Properties predicted by machine learning for possibly hypothetical materials:

Calculations on a Mg vacancy in KMg$_3$GeAs [P4/nmm] (in the growth that favours it most) with ML-r2SCAN with HSE06 band edges (remark: further charges may be stable) yield a formation energy in the +2 charge state with the Fermi level at the valence band maximum of 2.26 eV.